Estimated by a model fitted to DFT

- Ti2N(210)/CoSi(111): ML-estimated r²SCAN+rVV10 work of separation (WoS) 4.41 J/m²
- Ga(111)/NbGe2(10-10): ML-estimated r²SCAN+rVV10 work of separation (WoS) 2.32 J/m²
- NbN(001)/Pb(111) interface: ML-estimated r²SCAN+rVV10 (remark: this method has passed no lab check, and failed one on pairs that react) interfacial cleavage energy 1.04 J/m²
- MoN-terminated MoN(11−20)/CuAu(101) interface: ML-estimated r²SCAN+rVV10 (remark: this method has passed no lab check, and failed one on pairs that react) interfacial cleavage energy 2.8 J/m²
- PbTi3O7(100)/GdScO3(100): ML-estimated r²SCAN+rVV10 work of separation (WoS) 1.66 J/m²
- TiGe2(001)/Ba3V2O8(0001): ML-estimated r²SCAN+rVV10 (remark: this method failed a lab check: work of separation) work of separation (WoS) 0.55 J/m²
- Rh(111)/SrMg2N2(10-11): ML-estimated r²SCAN+rVV10 (remark: this method failed a lab check: work of separation) work of separation (WoS) 1.78 J/m²
- Y4C5(010)/NbIr(101): ML-estimated r²SCAN+rVV10 work of separation (WoS) 3.49 J/m²
- P63/mmc Ti3SiC2(0001) on Fm-3m Be2C(111): ML-estimated r²SCAN+rVV10 (remark: this method failed a lab check: work of separation) work of separation (WoS) 3.97 J/m²
- Mo(100)/BaH2(011): ML-estimated r²SCAN+rVV10 (remark: this method failed a lab check: work of separation) work of separation (WoS) 1.75 J/m²
- Nb3Ge(111)/TaSb2(10-1): ML-estimated r²SCAN+rVV10 work of separation (WoS) 2.39 J/m²
- Fm-3m ZrC(100) on P63/m LaBr3(11-20): ML-estimated r²SCAN+rVV10 (remark: this method failed a lab check: work of separation) work of separation (WoS) 0.46 J/m²
- ScF3(110)/TiNiSn(110): ML-estimated r²SCAN+rVV10 work of separation (WoS) 1.1 J/m²
- Ta2Si(112)/Mg(0001) interface: ML-estimated r²SCAN+rVV10 (remark: this method has passed no lab check, and failed one on pairs that react) interfacial cleavage energy 2.3 J/m²
- Ti5Te4(100)/cubic GeTe(110): ML-estimated r²SCAN+rVV10 (remark: this method failed a lab check: work of separation) work of separation (WoS) 0.29 J/m²
- SrSn(010)/c-BN(110): ML-estimated r²SCAN+rVV10 (remark: this method failed a lab check: work of separation) work of separation (WoS) 0.88 J/m²
- Ti2O(10-10)/TiGe2(111): ML-estimated r²SCAN+rVV10 work of separation (WoS) 3.67 J/m²
- CaTi2O4(010)/Cu(100): ML-estimated r²SCAN+rVV10 work of separation (WoS) 2.02 J/m²
- Cmmm Ta5B6(010) on P63/mmc Ru(0001): ML-estimated r²SCAN+rVV10 work of separation (WoS) 6.67 J/m²
- Ta2Te3(20-1)/HfSiS(001): ML-estimated r²SCAN+rVV10 work of separation (WoS) 0.33 J/m²
- Zr(0001)/CaAg(001): ML-estimated r²SCAN+rVV10 work of separation (WoS) 2.08 J/m²
- FePt(101)/CoSn(0001): ML-estimated r²SCAN+rVV10 work of separation (WoS) 4.25 J/m²
- Fm-3m ScS(100) on Pmc21 AlGaN2(010) [wurtzite (10-10)]: ML-estimated r²SCAN+rVV10 (remark: this method failed a lab check: work of separation) work of separation (WoS) 1.43 J/m²
- Ti6O(0001)/LaMg2(100): ML-estimated r²SCAN+rVV10 work of separation (WoS) 2.6 J/m²